Estimates, from a fitted model

ML-estimated elastic constant C33 [GPa]:
KO₄PTl₂: 52
Y0.25Lu0.75: 82
H₂KPTe₄: 23.0
GeRh₃: 356
CNi₆: 303
PdSi₆: 205
CeNiTl₅: 95
CuPd₇: 211